ML estimates for possibly hypothetical materials:

1. monoclinic Na$_4$Pt$_2$S$_6$ in C2/m, No. 12: ML-r2SCAN high-frequency dielectric constant 7.42
2. Er2ZnS4 in Fd-3m: ML-r²SCAN and r²SCAN+rVV10 high-frequency dielectric constant 5.85
3. trigonal Sr$_3$Ga$_3$SbSi$_2$O$_{14}$ in P321, No. 150: ML-r2SCAN high-frequency dielectric constant 3.12
4. CsAg2I3 in Cmcm: ML-r2SCAN high-frequency dielectric constant ε$_∞$ (r2SCAN) 3.95